Estimated by a model fitted to DFT

bcc K(110) grown on scheelite CaWO4(001) by ML-predicted r2SCAN+rVV10 (remark: this method failed a lab check: work of separation) → work of separation 0.47 J/m²
orthorhombic PdSi(011) grown on tetragonal NbPd3(112) by ML-predicted r2SCAN+rVV10 → work of separation 3.21 J/m²
tetragonal Sn(110) grown on cubic NaCl(100) by ML-predicted r2SCAN+rVV10 (remark: this method failed a lab check: work of separation) → work of separation 0.24 J/m²
Fm-3m Rh(110) on Fm-3m Pd(111) by ML-predicted r2SCAN+rVV10 → work of separation 3.93 J/m²
P-421c Pd4S(100) on I-42d CuGaS2(110) by ML-predicted r2SCAN+rVV10 (remark: this method failed a lab check: work of separation) → work of separation 1.78 J/m²
Pa-3 RuTe2(100) on Fm-3m MgO(100) by ML-predicted r2SCAN+rVV10 → work of separation 0.41 J/m²
monoclinic Nb2Se3(10-1) grown on tetragonal CrO2(110) by ML-predicted r2SCAN+rVV10 → work of separation 0.82 J/m²
I4/mmm SrO2(001) on F-43m ZnS(110) by ML-predicted r2SCAN+rVV10 → work of separation 0.33 J/m²
I4/mmm Sr3Ti2O7(001) on Fm-3m AgBr(100) by ML-predicted r2SCAN+rVV10 → work of separation 0.96 J/m²
fcc Ag(111) grown on tetragonal CsAuCl3(112) by ML-predicted r2SCAN+rVV10 (remark: this method failed a lab check: work of separation) → work of separation 0.8 J/m²
cubic Pd3Sn(111) grown on α-Ti3AlC2(0001) by ML-predicted r2SCAN+rVV10 → work of separation 4.22 J/m²
Pnma ZrGe(010) on P63/mmc Nb2AlC(0001) by ML-predicted r2SCAN+rVV10 → work of separation 3.76 J/m²
cubic HoTe(100) grown on half-Heusler ZrCoBi(100) by ML-predicted r2SCAN+rVV10 (remark: this method failed a lab check: work of separation) → work of separation 1.92 J/m²
orthorhombic PtGe(011) grown on hexagonal MgB2(10-11) by ML-predicted r2SCAN+rVV10 → work of separation 2.08 J/m²
trigonal Sm2O2Se(01-11) grown on perovskite GdScO3(001) by ML-predicted r2SCAN+rVV10 → work of separation 1.23 J/m²
body-centered tetragonal In(110) grown on tetragonal BaAl2Te4(100) by ML-predicted r2SCAN+rVV10 (remark: this method failed a lab check: work of separation) → work of separation 0.28 J/m²
WC-type ZrTe(10-11) grown on orthorhombic ScSi(010) by ML-predicted r2SCAN+rVV10 → work of separation 2.13 J/m²
Na(110) on Mo-ended SrMoO3(001) (cubic perovskite structure) by ML-predicted r2SCAN+rVV10 (remark: this method has passed no lab check, and failed one on pairs that react) → work of separation 0.91 J/m²
Fddd TiGe2(001) on I-4 Ni3P(110) by ML-predicted r2SCAN+rVV10 → work of separation 2.73 J/m²
P63/mmc MoS2(0001) on Fm-3m Cs2PbCl6(111) by ML-predicted r2SCAN+rVV10 → work of separation 0.22 J/m²
Fm-3m Cu(100) on P-6m2 WN(10-10) by ML-predicted r2SCAN+rVV10 → work of separation 2.2 J/m²
Pnma PdGe(111) on Fm-3m Cu(110) by ML-predicted r2SCAN+rVV10 → work of separation 2.6 J/m²
fcc Co(100) grown on tetragonal Nb5Si3(100) by ML-predicted r2SCAN+rVV10 → work of separation 4.71 J/m²
trigonal Ti3O(0001) grown on hexagonal BN(0001) by ML-predicted r2SCAN+rVV10 (remark: this method failed a lab check: work of separation) → work of separation 0.5 J/m²
orthorhombic ScGe(010) grown on ZrSi2-type HfGe2(001) by ML-predicted r2SCAN+rVV10 → work of separation 2.02 J/m²
Immm Li2PdO2(011) on Pnnm RuSb2(010) by ML-predicted r2SCAN+rVV10 → work of separation 0.46 J/m²
cubic PrB6(111) grown on CsCl-type HoHg(111) by ML-predicted r2SCAN+rVV10 → work of separation 2.05 J/m²
Pm-3m YbIn(100) on I4/mmm In(101) by ML-predicted r2SCAN+rVV10 → work of separation 1.7 J/m²
L21 Co2MnAl(100) grown on stannite Cu2CdSnTe4(001) by ML-predicted r2SCAN+rVV10 (remark: this method failed a lab check: work of separation) → work of separation 1.98 J/m²
cubic GaSb(110) grown on half-Heusler LiAlSi(110) by ML-predicted r2SCAN+rVV10 → work of separation 1.68 J/m²
OsB2(110)–Ti(0001) interface by ML-predicted r2SCAN+rVV10 (remark: this method has passed no lab check, and failed one on pairs that react) → work of separation 5.48 J/m²
tetragonal FePd(001) grown on orthorhombic InS(010) by ML-predicted r2SCAN+rVV10 (remark: this method failed a lab check: work of separation) → work of separation 2.53 J/m²